Machine-learning estimates, not calculations

Pm-3m LaPb3(100) on Ibam Ba2ZnSb2(010) by ML-r2SCAN+rVV10 (remark: this method failed a lab check: work of separation) → work of separation 1 J/m²
Ni3P(110) (I-4) on top of NaI(100) (Fm-3m) by ML-r2SCAN+rVV10 (remark: this method failed a lab check: work of separation) → work of separation 0.5 J/m²